Estimated by a model fitted to DFT

We ran ML-predicted r2SCAN+rVV10 on the Sb(0001)/SiC(10−10) (4H type) interface (remark: this method failed its lab check) and found that its interfacial cleavage energy is 1.34 J/m².
We ran ML-predicted r2SCAN+rVV10 on the HoHg(111)/CdTe(111)A interface (remark: this method failed a lab check: work of separation) and found that its work of separation (WoS) is 1.77 J/m².
When Fm-3m LaSb(100) on P63/mmc Ti2InN(10-10) is calculated with ML-predicted r2SCAN+rVV10, the work of separation (WoS) is 1.13 J/m².
When P6/mmm AlB2(10-12) on Fm-3m NaBr(100) is calculated with ML-predicted r2SCAN+rVV10 (remark: this method failed a lab check: work of separation), the work of separation (WoS) is 0.47 J/m².